crystal  space group  case  theory  heat of solution from its element [eV]
Ir  Fm-3m  dilute Ge solute  ML-r2SCAN  0.46
Sb  R-3m  Ag at infinite dilution  ML-r2SCAN+rVV10  0.87
V  Im-3m  dilute Ge solute  ML-r2SCAN  -1.35
fcc Ga  -  Co at infinite dilution  ML-r2SCAN  0.17
Hf  P6_3/mmc  Au at infinite dilution  ML-r2SCAN  -0.46
Sn  I4_1/amd  Ge at infinite dilution  ML-r2SCAN  0.47
Ti  P6_3/mmc  Ag at infinite dilution  ML-r2SCAN  0.43
Bi-II  -  Y at infinite dilution  ML-r2SCAN+rVV10  -1.32
Ag  P6_3/mmc  Ta at infinite dilution  ML-r2SCAN  2.20
P  Im-3m  Rh at infinite dilution  ML-r2SCAN  -1.25
body-centered cubic Ta  -  Ir at infinite dilution  ML-r2SCAN  -1.91
Mo  -  Mn at infinite dilution  ML-r2SCAN  0.24
Pd  P6_3/mmc  La at infinite dilution  ML-r2SCAN  -2.75
Al  -  Sc at infinite dilution  ML-r2SCAN  -1.22
Cr  Im-3m  dilute Se solute  ML-r2SCAN  1.61
Ru  P63/mmc  dilute Cu solute  ML-r2SCAN  0.90
Nb  -  Al at infinite dilution  ML-r2SCAN  -0.75